Within an ML model of a dielectric-dependent hybrid + spin-orbit coupling, the NaTa0.5Nb0.5O3/LaAl0.5Ga0.5O3 heterojunction, coherently strained to (001)-oriented KTaO3 (remark: this method failed a lab check) is found to have an E_v(NaTa0.5Nb0.5O3) - E_v(LaAl0.5Ga0.5O3) of -0.03 eV.
Within an ML model of a dielectric-dependent hybrid + spin-orbit coupling, the BiAlO3/Na0.5Ag0.5SbO3 heterojunction, coherently strained to (001)-oriented KTa0.75Nb0.25O3 (remark: this method failed a lab check) is found to have an E_v(BiAlO3) - E_v(Na0.5Ag0.5SbO3) of -0.10 eV.
Within an ML model of a dielectric-dependent hybrid + spin-orbit coupling, β-Ga2O3/β-Al0.25Ga1.75O3 on β-Al1.25Ga0.75O3(−201) (remark: this method failed a lab check) is found to have an E_v(β-Ga2O3) - E_v(β-Al0.25Ga1.75O3) of 0.03 eV.
the NaTaO3/LaAl0.5Sc0.5O3 heterojunction, coherently strained to (001)-oriented Sr0.5Pb0.5TiO3 was studied in an ML model of a dielectric-dependent hybrid + spin-orbit coupling (remark: this method failed a lab check), where its E_v(NaTaO3) - E_v(LaAl0.5Sc0.5O3) equals -0.18 eV.
the β-Al0.5In0.25Ga1.25O3/β-AlIn0.25Ga0.75O3 heterojunction, coherently strained to (010)-oriented β-Ga2O3 was studied in an ML model of a dielectric-dependent hybrid + spin-orbit coupling (remark: this method failed a lab check), where its E_v(β-Al0.5In0.25Ga1.25O3) - E_v(β-AlIn0.25Ga0.75O3) equals 0.18 eV.
LaGa0.75Sc0.25O3/CaTiO3 on CaTiO3(001) was studied in an ML model of a dielectric-dependent hybrid + spin-orbit coupling (remark: this method failed a lab check), where its E_v(LaGa0.75Sc0.25O3) - E_v(CaTiO3) equals -0.06 eV.
KTaO3/K0.5Ag0.5SbO3 on La0.5Y0.5ScO3(001) was studied in an ML model of a dielectric-dependent hybrid + spin-orbit coupling (remark: this method failed a lab check), where its E_v(KTaO3) - E_v(K0.5Ag0.5SbO3) equals -0.62 eV.
Within an ML model of a dielectric-dependent hybrid + spin-orbit coupling, the BiAlO3/Ba0.5Ca0.5HfO3 heterojunction, coherently strained to (001)-oriented SrTiO3 (remark: this method failed a lab check) is found to have an E_v(BiAlO3) - E_v(Ba0.5Ca0.5HfO3) of 0.98 eV.
Within an ML model of a dielectric-dependent hybrid + spin-orbit coupling, the Ba0.5Ca0.5GeO3/Sr0.5Ca0.5SnO3 heterojunction, coherently strained to (001)-oriented LaAl0.75Ga0.25O3 (remark: this method failed a lab check) is found to have an E_v(Ba0.5Ca0.5GeO3) - E_v(Sr0.5Ca0.5SnO3) of 0.74 eV.
Within an ML model of a dielectric-dependent hybrid + spin-orbit coupling, β-Al0.25In0.5Ga1.25O3/β-AlIn0.5Ga0.5O3 on β-In0.25Ga1.75O3(001) (remark: this method failed a lab check) is found to have an E_v(β-Al0.25In0.5Ga1.25O3) - E_v(β-AlIn0.5Ga0.5O3) of 0.18 eV.
the BaSnO3/PbHfO3 heterojunction, coherently strained to (001)-oriented LaInO3 was studied in an ML model of a dielectric-dependent hybrid + spin-orbit coupling (remark: this method failed a lab check), where its E_v(BaSnO3) - E_v(PbHfO3) equals -1.23 eV.
the Ba0.5Pb0.5Sn0.75Ti0.25O3/Ba0.5Sr0.5HfO3 heterojunction, coherently strained to (001)-oriented KNb0.75Sb0.25O3 was studied in an ML model of a dielectric-dependent hybrid + spin-orbit coupling (remark: this method failed a lab check), where its E_v(Ba0.5Pb0.5Sn0.75Ti0.25O3) - E_v(Ba0.5Sr0.5HfO3) equals 0.67 eV.
the SrGeO3/LaAl0.5Sc0.5O3 heterojunction, coherently strained to (001)-oriented K0.5Na0.5TaO3 was studied in an ML model of a dielectric-dependent hybrid + spin-orbit coupling (remark: this method failed a lab check), where its E_v(SrGeO3) - E_v(LaAl0.5Sc0.5O3) equals 0.08 eV.
the β-(In0.125Ga0.875)2O3/β-AlGaO3 heterojunction, coherently strained to (001)-oriented β-Al0.5Ga1.5O3 was studied in an ML model of a dielectric-dependent hybrid + spin-orbit coupling (remark: this method failed a lab check), where its E_v(β-In0.25Ga1.75O3) - E_v(β-AlGaO3) equals 0.15 eV.
Within an ML model of a dielectric-dependent hybrid + spin-orbit coupling, the LaInO3/LaAl0.5Y0.5O3 heterojunction, coherently strained to (001)-oriented BiYO3 (remark: this method failed a lab check) is found to have an E_v(LaInO3) - E_v(LaAl0.5Y0.5O3) of 0.13 eV.
Within an ML model of a dielectric-dependent hybrid + spin-orbit coupling, the LaAlO3/CaSn0.75Ge0.25O3 heterojunction, coherently strained to (001)-oriented Na0.5Ag0.5TaO3 (remark: this method failed a lab check) is found to have an E_v(LaAlO3) - E_v(CaSn0.75Ge0.25O3) of 0.67 eV.
Within an ML model of a dielectric-dependent hybrid + spin-orbit coupling, β-Al1.5In0.25Ga0.25O3/β-Al0.75In0.25GaO3 on β-Al0.75In0.25GaO3(001) (remark: this method failed a lab check) is found to have an E_v(β-Al1.5In0.25Ga0.25O3) - E_v(β-Al0.75In0.25GaO3) of -0.26 eV.
β-Sc2O3/β-Al0.5In0.25Ga1.25O3 on β-Al0.5In0.25Ga1.25O3(−201) was studied in an ML model of a dielectric-dependent hybrid + spin-orbit coupling (remark: this method failed a lab check), where its E_v(β-Sc2O3) - E_v(β-Al0.5In0.25Ga1.25O3) equals -0.11 eV.
the β-(In0.25Ga0.75)2O3/β-Al1.5In0.25Ga0.25O3 heterojunction, coherently strained to (−201)-oriented β-Ga2O3 was studied in an ML model of a dielectric-dependent hybrid + spin-orbit coupling (remark: this method failed a lab check), where its E_v(β-In0.5Ga1.5O3) - E_v(β-Al1.5In0.25Ga0.25O3) equals 0.54 eV.
the β-(Al0.625Ga0.375)2O3/β-(Al0.75Ga0.25)2O3 heterojunction, coherently strained to (010)-oriented β-Al0.5Ga1.5O3 was studied in an ML model of a dielectric-dependent hybrid + spin-orbit coupling (remark: this method failed a lab check), where its E_v(β-Al1.25Ga0.75O3) - E_v(β-Al1.5Ga0.5O3) equals 0.07 eV.
the Ba0.5Ca0.5Zr0.5Hf0.5O3/Ba0.5Ca0.5TiO3 heterojunction, coherently strained to (001)-oriented SrHf0.5Ti0.5O3 was studied in an ML model of a dielectric-dependent hybrid + spin-orbit coupling (remark: this method failed a lab check), where its E_v(Ba0.5Ca0.5Zr0.5Hf0.5O3) - E_v(Ba0.5Ca0.5TiO3) equals -0.75 eV.
Within an ML model of a dielectric-dependent hybrid + spin-orbit coupling, Na0.5Ag0.5TaO3/NaSbO3 on BaTiO3(001) (remark: this method failed a lab check) is found to have an E_v(Na0.5Ag0.5TaO3) - E_v(NaSbO3) of 0.91 eV.
Y0.5Bi0.5ScO3/Ba0.5Sr0.5TiO3 on KTaO3(001) was studied in an ML model of a dielectric-dependent hybrid + spin-orbit coupling (remark: this method failed a lab check), where its E_v(Y0.5Bi0.5ScO3) - E_v(Ba0.5Sr0.5TiO3) equals 0.62 eV.
Within an ML model of a dielectric-dependent hybrid + spin-orbit coupling, the Ba0.5Sr0.5TiO3/Ba0.5Pb0.5TiO3 heterojunction, coherently strained to (001)-oriented KTaO3 (remark: this method failed a lab check) is found to have an E_v(Ba0.5Sr0.5TiO3) - E_v(Ba0.5Pb0.5TiO3) of -0.60 eV.